Machine-learning estimates, not calculations

ML-r2SCAN+rVV10 gives I4/mmm NbGa3 (001)/Pbcn V2C (110) a work of interfacial separation of 4.03 J/m^2.
ML-r2SCAN+rVV10 predicts that R-3m LiPb (10-11)/I4/mmm In (101) has a work of interfacial separation of 0.98 J/m^2.
ML-r2SCAN+rVV10 predicts that Pm-3m TiIr3 (110)/I4/mcm Zr2Ni (110) has a work of interfacial separation of 5.75 J/m^2.
ML-r2SCAN+rVV10 gives C2/m Ga4GeO8 (20-1)/F-43m CdSe (111)A a work of interfacial separation of 1.08 J/m^2.
ML-r2SCAN+rVV10 predicts that a film of Cr (110) on TiAl-terminated antiperovskite-type Ti3AlN (001) (remark: this method has passed no lab check, and failed one on pairs that react) has a work of separation (WoS) of 3.27 J/m^2.
ML-r2SCAN+rVV10 predicts that P4/mmm TiAl (110)/Immm K2PtS2 (001) (remark: this method failed a lab check: work of separation) has a work of interfacial separation of 0.31 J/m^2.
ML-r2SCAN+rVV10 predicts that R-3m Y2C (10-14)/R-3m PdCoO2 (0001) has a work of interfacial separation of 4.78 J/m^2.
ML-r2SCAN+rVV10 gives P3121 AlAsO4 (0001)/P63/mmc MoSe2 (0001) a work of interfacial separation of 0.4 J/m^2.
ML-r2SCAN+rVV10 predicts that I4/mmm Gd2BiO2 (101)/Immm Rb2PtS2 (001) (remark: this method failed a lab check: work of separation) has a work of interfacial separation of 0.54 J/m^2.
ML-r2SCAN+rVV10 gives P4/nmm ZrSiS (001)/Pm-3m ScAl3 (100) a work of interfacial separation of 1.29 J/m^2.
ML-r2SCAN+rVV10 gives Pm-3m MgAu (110)/Pnnm OsP2 (010) (remark: this method failed a lab check: work of separation) a work of interfacial separation of 1.82 J/m^2.
ML-r2SCAN+rVV10 predicts that Fm-3m YP (100)/P4/mmm NbIr (101) has a work of interfacial separation of 2.42 J/m^2.
ML-r2SCAN+rVV10 predicts that Pbca PdS2(001) on Fm-3m BaTe(100) has a work of interfacial separation of 0.39 J/m^2.
ML-r2SCAN+rVV10 gives Pmmn Cu3Ge(001) on R-3 MnTiO3(01-12) (remark: this method failed a lab check: work of separation) a work of interfacial separation of 1.05 J/m^2.
ML-r2SCAN+rVV10 gives R-3m CaCN2 (11-20)/Fm-3m Rb2Se (110) a work of interfacial separation of 0.73 J/m^2.
ML-r2SCAN+rVV10 gives C2/m TaAs2(20-1) on P-3m1 ZrTe2(0001) a work of interfacial separation of 0.42 J/m^2.